{"compound": "non-crystalline AlSiON (18.6 at.% Al, 18.6 at.% Si, 57.7 at.% O and 5 at.% N)", "method": "an ML model of a learned potential", "density ρ [g/cm³]": 2.58}
{"compound": "amorphous As79Sr21 oxynitride with 24% N", "method": "an ML model of a learned potential", "density ρ [g/cm³]": 4.14}
{"compound": "non-crystalline AlGeON (23 at.% Al, 15.3 at.% Ge, 54.9 at.% O and 6.8 at.% N)", "method": "an ML model of a learned potential", "density ρ [g/cm³]": 3.39}
{"compound": "non-crystalline titanium aluminum silicon oxide (Al/(Ti+Al+Si) = 0.25, Si/(Ti+Al+Si) = 0.18)", "method": "an ML model of a learned potential", "density ρ [g/cm³]": 3.53}
{"compound": "amorphous Al42Y36Si13Sc9 oxide", "method": "an ML model of a learned potential", "density ρ [g/cm³]": 3.85}
{"compound": "non-crystalline SiMgON (28.3 at.% Si, 8.9 at.% Mg, 57.1 at.% O and 5.6 at.% N)", "method": "an ML model of a learned potential", "density ρ [g/cm³]": 2.45}
{"compound": "amorphous Al53Si37Ta10 oxide", "method": "an ML model of a learned potential", "density ρ [g/cm³]": 3.13}
{"compound": "non-crystalline silicon lanthanum titanium oxide (La/(Si+La+Ti) = 0.41, Ti/(Si+La+Ti) = 0.11)", "method": "an ML model of a learned potential", "density ρ [g/cm³]": 4.27}